# Estimates from a network trained on simulations for known or invented materials (not simulated directly)

With ML-DFT-r2SCAN, we obtain for Ta4Ni3 (space group P6/mmm) an interconnect figure of merit ρλ of 9.6 ×10⁻¹⁶ Ω m².
With ML-DFT-r2SCAN, we obtain for YAu8Mg2 (space group C2/m) an interconnect figure of merit ρλ of 17.6 ×10⁻¹⁶ Ω m².
Calculations on TaNi2SnGeSb (space group Pmm2) with ML-DFT-r2SCAN yield an interconnect figure of merit ρλ of 23.1 ×10⁻¹⁶ Ω m².
Calculations on Y6Sb2TeSe2S (space group C2/m) with ML-r2SCAN+rVV10 yield an interconnect figure of merit ρλ of 28.0 ×10⁻¹⁶ Ω m².